Formula	Space group	Theory	Remark	Result
amorphous Zn44W37Ge11B8 oxide	-	ML-r2SCAN+rVV10	a learned potential made the glass	ρ 5.5 g/cc
amorphous B0.59Ti0.28Zr0.13Ox	-	ML-r2SCAN with HSE06's shift	a learned potential made the glass; this method failed a lab check	predicted Tauc-plot optical bandgap 4.4 eV
K0.5Na0.5TaO3/AgNbO3 on a (001) Ba0.5Sr0.5ZrO3 substrate	-	an ML model of a dielectric-dependent hybrid+SOC	this method failed a lab check	valence band offset of the first layer with respect to the second layer -0.6 eV
(0001) Ru3Ge surface	P6_3/mmc	ML-DFT-r2SCAN	-	E_vac − EF 4.8 eV